# Output of a DFT surrogate for real and hypothetical materials (not calculations)

ML-r2SCAN+rVV10 predicts that BaSi₂O₅(100) [Pnma]/CaF₂(111) [Fm3̄m] (remark: this method failed a lab check) has a separation work of 0.31 J m⁻².
ML-r2SCAN with HSE06's shift gives amorphous Si₀.₇₃P₀.₁₂B₀.₀₉Nb₀.₀₆Ox (remark: a learned potential made the glass; this method failed a lab check) a predicted Tauc gap of 5.20 eV.
ML-r2SCAN+rVV10 predicts that AcScS₃ [Pnma] has a heat of formation of -2.46 eV atom⁻¹.
an ML model of a learned potential gives amorphous Y₀.₃₉Mg₀.₃₃La₀.₂₁Si₀.₀₇Ox a mass density ρ_m of 4.70 g/cc.
ML-RPBE predicts that the (010) surface of Pr2ScAlZn6Ga2S15 [P-1] has a RPBE-calculated hydrogen adsorption energy ΔE_H* of 0.62 eV.
ML-r2SCAN predicts that La4O2NTe2F [C222] has a shear modulus of 32.3 GPa.
ML-HSE06 + SOC gives In0.875Ga0.125As/Al0.1875Ga0.8125As on InP(001) (remark: this method failed a lab check) a conduction band discontinuity ΔE_c (positive if higher in Al₀.₁₈₇₅Ga₀.₈₁₂₅As) of 0.51 eV.
ML-r2SCAN predicts that the (110) MnTaSn surface [F4̄3m] has a surface energy σ of 1.74 J m⁻².
ML-r2SCAN+rVV10 with HSE06 band edges predicts that Sb(0001) in contact with BN(0001) (layered boron nitride structure) has an E_c − E_F at the interface of 3.21 eV.
ML-r2SCAN predicts that amorphous Sr₀.₃₉Al₀.₃₆Si₀.₂₅Ox (remark: a learned potential made the glass) has a predicted band gap E_g including band-tail states of 4.08 eV.
ML-r2SCAN gives amorphous SiO2/HfO2 with an oxide layer of Mo, at 10.9×10¹⁴ cations/cm² (remark: a learned potential made the glass; this method failed a lab check; the HfO2 is largely crystalline) a threshold-voltage change (ΔV_TH) of -0.245 V.
ML-r2SCAN+rVV10 with HSE06 band edges predicts that Pd(001) in contact with Sr-terminated SrSnO₃(010) (orthorhombic perovskite structure) has an E_c − E_F at the interface of 1.00 eV.